Estimates, from a fitted model

compound | ML-estimated band gap energy [eV]
Cd2IrS5Y = 1.53
PSe4V = 0.96
BaNb2O11Sb2 = 3.23
Ge0.4Sn0.6O2 = 3.93
Na2ZnSnS4 = 2.59
Na6S4Zn (P6_3mc, #186) = 3.57
Fe2.7Co0.3O4 = 1.74
AlKS4Si = 4.33